Surrogate-model predictions

{"formula": "film of ScSe(100) on PtCoO₂(01-12)", "xc": "estimated r2SCAN+rVV10", "work of separation [J/m²]": 2.58}
{"formula": "film of TiAlN₂(001) [rock salt (100)] on MnPd(101)", "xc": "estimated r2SCAN+rVV10", "work of separation [J/m²]": 2.11}
{"formula": "film of Nb(111) on TaNi₃(010)", "xc": "estimated r2SCAN+rVV10", "work of separation [J/m²]": 5}
{"formula": "film of BaS(100) on RbLaS₂(0001)", "xc": "estimated r2SCAN+rVV10", "work of separation [J/m²]": 0.19}
{"formula": "film of Ag₃Sn(021) on TaO₂(101)", "xc": "estimated r2SCAN+rVV10", "work of separation [J/m²]": 1.54}
{"formula": "Fm-3m VN(100) on P-421c Pd4Se(110)", "xc": "estimated r2SCAN+rVV10", "work of separation [J/m²]": 2.26}
{"formula": "TiN(001) on Ga2O3(010) (β-gallia structure)", "xc": "estimated r2SCAN+rVV10", "remark": "this method failed a lab check: a work of adhesion's change between two substrates", "work of separation [J/m²]": 1.97}
{"formula": "film of Tm(0001) on Mo(110)", "xc": "estimated r2SCAN+rVV10", "work of separation [J/m²]": 3.61}
{"formula": "P4/mmm MnGa(001) on P63/mmc CaIn2P2(0001)", "xc": "estimated r2SCAN+rVV10", "remark": "this method failed a lab check: work of separation", "work of separation [J/m²]": 2.13}
{"formula": "film of bcc W(100) on LiCl(100)", "xc": "estimated r2SCAN+rVV10", "remark": "this method failed a lab check: work of separation", "work of separation [J/m²]": 0.67}
{"formula": "Os(0001) deposited on Li-terminated LiAlO₂(101)", "xc": "estimated r2SCAN+rVV10", "remark": "this method failed a lab check: a work of adhesion's change between two substrates", "work of separation [J/m²]": 0.89}
{"formula": "film of PdTe(0001) on RuAl(100)", "xc": "estimated r2SCAN+rVV10", "work of separation [J/m²]": 3.57}